Estimates, from a fitted model

# ML-estimated band gap E_g [electronvolts]; ML-estimated enthalpy of formation ΔH_f [eV/atom]; ML-estimated bulk modulus B [GPa]
KNbS2O7 = 3.73, -1.98, 24.7
Nd3Te(BrO2)3 (space group P6_3/m, hexagonal) = 3.49, -2.73, 84
In0.9Ga0.1As0.09P0.91 = 1.38, -0.36, 68
Sr6Cd6ZrSe14 = 2.16, -1.48, 44.3
Cu2NiS4Sn = 1.22, -0.45, 72
Fe(BrCS)2 (space group C2/m) = 2.26, -0.14, 14.0
K1.99Te0.94S0.06 = 2.01, -1.22, 15.5
NdCdInS4 = 2.27, -1.33, 69
EuS0.15Te0.85 = 1.89, -2.00, 41.8
KCl0.8Br0.2 (space group Fm-3m, cubic) = 7.79, -2.22, 17.5
TlBTe3 = 0.94, -0.07, 22.3
Sr3SiSe5 = 2.94, -1.74, 39.1
C3O = 2.11, -0.16, 27.3
Cs3Sb1.19Bi0.81Cl9 = 2.81, -1.59, 15.0
Lu3O4P = 1.97, -3.36, 130
InRh0.02Ga0.98CuS3.5 = 1.89, -0.74, 59
BaAgTeF (space group P4/nmm) = 2.46, -2.13, 46.3
CeAlS3 = 2.02, -1.92, 71
SiMn0.85Co0.15Te3 = 0.81, -0.34, 29.9
BaLi4(BO3)2 = 6.37, -2.68, 58
SrS0.08O0.92 = 4.66, -3.00, 86
Nd10S14O = 2.68, -2.49, 83
YGaZn2O5 = 3.80, -2.52, 150
Cu0.01Bi1.99Se2.99 = 0.39, -0.29, 40.3